* RuP3 [P-1], Si on P's site, in the growth that favours it most: ML-r²SCAN with HSE06 band edges (remark: further charges may be stable) ΔH_f (E_F = E_VBM + E_g/2) 0.5 eV
* Ca3Al2P4 [Pnnm, orthorhombic], Ca self-interstitial (Ca(i)), Δμ at the growth limit of lowest defect ΔH_f: ML-r²SCAN+rVV10 with HSE06 band edges (remark: further charges may be stable) ΔH_f (E_F = E_VBM + E_g/2) 2.0 eV
* strontium tungstate (SrWO4) [I41/a, tetragonal], Na atom occupying a Sr lattice site (Na(Sr)), Δμ at the growth limit of lowest defect ΔH_f: ML-r²SCAN with HSE06 band edges (remark: further charges may be stable) ΔH_f (E_F = E_VBM + E_g/2) 0.1 eV
* Bi2TeSe2 [R-3m, rhombohedral], H interstitial (H(i)), Δμ at the growth limit of lowest defect ΔH_f: ML-r²SCAN+rVV10 with HSE06 band edges (remark: further charges may be stable) ΔH_f (E_F = E_VBM + E_g/2) 1.2 eV
* Sr3V4Ge2O17 [P3121, trigonal], Zn interstitial (Zn(i)): an ML model of the study of a defect (r²SCAN, against HSE06's band edges, with one trapped carrier's self-interaction removed) (remark: further charges may be stable) energy of formation of the defect with the Fermi energy at the gap centre, in the growth limit that favours it 0.2 eV
* K2LiInAs2 [Cmce, orthorhombic], Ag interstitial (Ag(i)), Δμ at the growth limit of lowest defect ΔH_f: ML-r²SCAN+rVV10 with HSE06 band edges (remark: further charges may be stable) ΔH_f (E_F = E_VBM + E_g/2) 1.4 eV
* GeSb2S4 [R3m, rhombohedral], Sn atom occupying a Sb lattice site (Sn(Sb)), Δμ at the growth limit of lowest defect ΔH_f: ML-r²SCAN+rVV10 with HSE06 band edges (remark: further charges may be stable) ΔH_f (E_F = E_VBM + E_g/2) -0.2 eV
* Si2TeO7 [Pa-3, cubic], B atom occupying a Si lattice site (B(Si)), Δμ at the growth limit of lowest defect ΔH_f: ML-r²SCAN with HSE06 band edges (remark: further charges may be stable) ΔH_f (E_F = E_VBM + E_g/2) 1.9 eV
* calcium gallate (CaGa2O4) [Pna21, orthorhombic], N atom occupying an O lattice site (N(O)), Δμ at the growth limit of lowest defect ΔH_f: ML-r²SCAN with HSE06 band edges (remark: further charges may be stable) ΔH_f (E_F = E_VBM + E_g/2) 2.3 eV
* Sr2ScNbO6 [Fm-3m, cubic], Ni atom occupying a Sc lattice site (Ni(Sc)), Δμ at the growth limit of lowest defect ΔH_f: ML-r²SCAN with HSE06 band edges (remark: further charges may be stable) ΔH_f (E_F = E_VBM + E_g/2) -0.2 eV
* Ba3(TaO4)2 [P213, cubic], S interstitial (S(i)), Δμ at the growth limit of lowest defect ΔH_f: ML-r²SCAN with HSE06 band edges (remark: further charges may be stable) ΔH_f (E_F = E_VBM + E_g/2) 2.1 eV
* CaZnO2 [Pna21], Al on Zn's site, in the growth that favours it most: ML-r²SCAN with HSE06 band edges (remark: further charges may be stable) ΔH_f (E_F = E_VBM + E_g/2) -1.0 eV